Surrogate-model predictions

formula, space group, system, method, remark, result
Hf1 O4 Zr1, "Pc, monoclinic", "sulfur incorporated on the oxygen sublattice next to the oxygen self-interstitial (S_O–O_i), an ordered alloy", ML-HSE06, -, association energy for (S_O–O_i)[2-] from S_O[0] + O_i[2-] (positive means attraction) 0.62 eV
bixbyite In2O3, -, boron incorporated on the indium sublattice next to silicon incorporated on the indium sublattice (B_In–Si_In), ML-HSE06, shallow levels aren't counted, trap level Et − Ev (3+/2+) 0.14 eV
As1 Ga1, -, indium incorporated on the gallium sublattice next to molybdenum incorporated on the gallium sublattice (In_Ga–Mo_Ga), surrogate HSE06, shallow levels aren't counted, trap level Et − Ev (2+/+) 0.2 eV
α-quartz SiO2, "P3221, trigonal", antimony incorporated on the silicon sublattice next to potassium in an interstitial position (Sb_Si–K_i), ML-HSE06, shallow levels aren't counted, trap level Et − Ev (0/2-) 7.03 eV
hexagonal La2O3, P-3m1, Hf on La's site next to Sb on La's site, surrogate HSE06, shallow levels aren't counted, trap level Et − Ev (-/3-) 4.93 eV
rutile GeO2, "P42/mnm, tetragonal", antimony incorporated on the germanium sublattice next to nickel in an interstitial position (Sb_Ge–Ni_i), ML-HSE06, shallow levels aren't counted, trap level Et − Ev (3+/2+) 1.38 eV
diamond (C), -, substitutional arsenic atom next to manganese in an interstitial position (As_C–Mn_i), ML-predicted HSE06, shallow levels aren't counted, trap level Et − Ev (+/0) 3.54 eV
Ge, -, beryllium in an interstitial position next to lithium in an interstitial position (Be_i–Li_i), ML-HSE06, -, association energy for (Be_i–Li_i)[+] from Be_i[0] + Li_i[+] (positive means attraction) 0.51 eV
β-Ga2O3, -, molybdenum incorporated on the gallium sublattice next to zirconium incorporated on the gallium sublattice (Mo_Ga–Zr_Ga), ML-predicted HSE06, shallow levels aren't counted, trap level Et − Ev (3+/2+) 1.7 eV
zinc-blende CdTe, F-43m, C on Te's site next to K on Cd's site, ML-predicted HSE06, -, association energy for (C_Te–K_Cd)[+] from C_Te[2+] + K_Cd[-] (positive means attraction) 1.42 eV
Al2 O3, "C2/m, monoclinic", "copper diffusing interstitially, θ-phase, neutral charge state", ML-HSE06, -, migration barrier 0.08 eV
Ga1 N1, -, arsenic incorporated on the gallium sublattice next to chlorine in an interstitial position (As_Ga–Cl_i), ML-predicted HSE06, -, association energy for (As_Ga–Cl_i)[-] from As_Ga[0] + Cl_i[-] (positive means attraction) 0.92 eV